# Values estimated by a neural network

ML-r²SCAN+rVV10 with HSE06 band edges run on MgAg(110)/BaZrO3(110) stack (remark: this method failed a lab check) finished: n-type SBH = 0.47 eV
ML-r²SCAN+rVV10 run on F3 O1 Sb1 (P-1), (1 1 -1) slab finished: surface energy γ = 0.19 J/m²
ML-r²SCAN+rVV10 run on Cl6 Rb1 U1 (R-3) finished: effective mass of electrons = 9.7 m_0
ML-HSE06 run on Cu1 Ge1 Na2 O4 (C2/m) finished: estimated energy gap = 3.75 eV